These calculated values have been blurred a little, so none is exact.

Note that the approximate HSE06 hybrid DFT metastable Ec − ε(3-/4-) for the complex formed by a Mg substitutional on Hf and a Si substitutional on Hf in ordered Hf0.5Zr0.5O2 (No. 7, ordered alloy) (remark: some electrons of Mg_Hf–Si_Hf(-4) may be the host's own; Mg_Hf–Si_Hf(-4) may not be converged) is about 0.1 eV.
For a system consisting of the complex formed by a Sn substitutional on In and an O vacancy defect in c-In2O3, the approximate HSE06 hybrid DFT metastable Ec − ε(3+/2+) is about 0.64 eV.
If you need the metastable Ec − ε(-/2-) for the complex formed by a La substitutional on Hf and a Ta substitutional on Hf in o-HfO2 (No. 29), approximate HSE06 hybrid DFT gives about 0.91 eV.
This section concerns the complex formed by a Ga substitutional on Al and an O vacancy defect in theta-Al2O3 (No. 12) (remark: Ga_Al–v_O(+2) has rearranged away from the named sites), whose metastable Ec − ε(2+/+) in approximate HSE06 hybrid DFT is about 3.8 eV.
Next is the complex formed by a Ga substitutional on Hf and a Mg substitutional on Hf in ordered Hf0.5Zr0.5O2 (No. 7, ordered alloy) (remark: some electrons of Ga_Hf–Mg_Hf(-5) may be the host's own; Ga_Hf–Mg_Hf(-5) may not be converged; the host may rearrange around Ga_Hf–Mg_Hf(-5)), where approximate HSE06 hybrid DFT puts the metastable Ec − ε(4-/5-) at about -0.3 eV.
Here the metastable Ec − ε(2-/3-) for the complex formed by a C substitutional on O and a C substitutional on O in o-HfO2 (No. 29) (remark: a level of C_O–C_O may be missing) is given by approximate HSE06 hybrid DFT as -0.10 eV.
For a system consisting of the complex formed by a N substitutional on O and a Ta substitutional on Sn in rutile SnO2 (No. 136), the approximate HSE06 hybrid DFT metastable Ec − ε(2+/+) is about 2.83 eV.
With approximate HSE06 hybrid DFT, the metastable donor ionization energy (+/0) for the complex formed by a C substitutional on O and a Si substitutional on Hf in ordered Hf0.5Zr0.5O2 (No. 7, ordered alloy) is about 1.65 eV.
We consider the complex formed by a Si substitutional on La and a Si substitutional on La in hexagonal La2O3 (No. 164) (remark: the host may rearrange around Si_La–Si_La(-2)), for which the approximate HSE06 hybrid DFT metastable Ec − ε(-/2-) is 2.05 eV.
With approximate HSE06 hybrid DFT, the metastable Ec − ε(0/-) for Ge on Zr's site next to Ge on Zr's site in monoclinic ZrO2 (P21/c) is 1.17 eV.
Entry for the complex formed by a Mo substitutional on In and a N substitutional on O in cubic In2O3 (remark: the host may rearrange around Mo_In–N_O(+4)): approximate HSE06 hybrid DFT metastable Ec − ε(4+/3+) = about 2.00 eV.
The approximate HSE06 hybrid DFT number for the metastable Ec − ε(4-/5-) of F on O's site next to Si on Hf's site in HfZrO4 (Pc, an ordered alloy) (remark: some electrons of F_O–Si_Hf(-5) may be the host's own; F_O–Si_Hf(-5) may not be converged) is about 0.8 eV.
